crystal & symmetry & system & theory & remark & result \\
\hline
monoclinic FeSn4(PO4)6 & C2, no. 5 & - & ML-HSE06 hybrid DFT & - & predicted band gap Eg 3.01 eV \\
tetragonal KIr2Sb2 (potassium iridium antimonide) & I4/mmm, no. 139 & (001) surface plane & an ML model of the study of adsorption in HSE06+D4 (starting from r2SCAN's structures) & - & E_ads(S) from HSE06+D4 -0.63 eV \\
hexagonal Zr3Rh2AuZn3 intermetallic & P-62m, no. 189 & - & ML-r2SCAN meta-GGA & - & predicted band gap Eg 0.00 eV \\
Zr5Co6Zn & Immm & - & ML-r2SCAN meta-GGA & - & formation enthalpy -0.27 eV/atom \\
tetragonal Hf3SiN & P4/mmm, no. 123 & - & ML-r2SCANh & - & formation enthalpy -1.11 eV/atom \\
Fm-3m NaCl(100) on I-42d CuGaS2(101) & - & - & ML-r2SCAN+rVV10 with HSE06 band edges & - & valence band offset (NaCl relative to CuGaS2) -2.74 eV \\
KZnInBr4 & P21/m & - & ML-r2SCAN+rVV10 & without LO-TO splitting & highest phonon wavenumber at q = 0 (without LO–TO splitting) 234 1/cm \\
LaPd5 on Si(110) & - & - & ML-r2SCAN with HSE06 band edges & this method failed a lab check & Ec − EF at the interface 0.62 eV \\
cubic IrZn4C3 (iridium zinc carbide) & Ia-3, no. 206 & - & ML-r2SCAN meta-GGA & - & G 63 GPa \\
CaCl2 & Fm-3m & (110) surface & ML-r2SCAN meta-GGA & - & VBM depth below vacuum 7.23 eV \\
Ti7In4AgIr3 & P-1 & - & ML-r2SCAN meta-GGA & - & ωp 1.86 eV \\
melt-quenched amorphous Hf13S87 (at.%) & - & - & ML-r2SCAN with HSE06's shift & a learned potential made the glass; this method failed a lab check & predicted Tauc gap 2.19 eV \\
film of In(101) on M′-fergusonite-structured YTaO4(010) & - & - & ML-r2SCAN+rVV10 with HSE06 band edges & - & Ec − EF at the interface 0.95 eV \\
melt-quenched amorphous HfO2–Al2O3–SiO2 (53.2 mol% HfO2, 26.6 mol% Al2O3, 20.3 mol% SiO2) & - & - & ML-r2SCAN+rVV10 & a learned potential made the glass & mass per unit volume 6.03 g/cm³ \\
film of Ce(111) on cubic perovskite-structured KMgF3(110) & - & - & ML-r2SCAN+rVV10 & this method failed a lab check & work of separation 0.83 J/m2 \\
amorphous SiO2/HfO2 interface with 10.9×10¹⁴ zirconium atoms per cm² added as an oxide layer & - & - & ML-r2SCAN meta-GGA & a learned potential made the glass; this method failed a lab check; the HfO2 is largely crystalline & Vth shift -0.091 V \\